compound, space group, functional, remark, result
Ga3LaCaO7, Cmm2, ML-r2SCAN, -, predicted VBM–CBM gap 3.97 eV
Al2Cd2S5, C2, ML-HSE06, -, predicted VBM–CBM gap 3.43 eV
amorphous Ti0.7Si0.3O1.71N0.19 in contact with 4H-SiC, -, ML-r2SCAN with hybrid band edges, a learned potential made the glass; this method failed a lab check, conduction band step from 4H-SiC to Ti0.7Si0.3O1.71N0.19 0.01 eV
Sc8LaSr3C16, Pm, ML-r2SCAN, -, shear modulus G 56 GPa
MgNi2Te3 (10-1) surface, P2_1/m, an ML model of the study of adsorption in HSE06+D4 (starting from r2SCAN's structures), -, energy of adsorption of HCOO from the D4-corrected HSE06 hybrid functional -1.01 eV
β-Al1.5In0.25Ga0.25O3–β-Ga1.25Al0.75O3 heterointerface (substrate: β-Al0.25Ga1.75O3(001)), -, an ML model of a dielectric-dependent hybrid + spin-orbit coupling, this method failed a lab check, conduction band step from β-Al1.5In0.25Ga0.25O3 to β-Al0.75Ga1.25O3 -0.23 eV
amorphous Ga40Al39Zr21 oxynitride with 31% N, -, ML-r2SCAN+rVV10, a learned potential made the glass, elastic modulus (E) 143 GPa
single-layer α-In2Se3 (octahedral In down) on an AuAl2(111) electrode, -, ML-r2SCAN+rVV10 with HSE06 band edges, this method failed a lab check, Ec − EF at the interface -0.44 eV